Estimated by a model fitted to DFT

When Pm-3m ThTe(110) on R-3m Sb(01-15) is calculated with ML-predicted r2SCAN+rVV10, the work of separation is 1.3 J/m².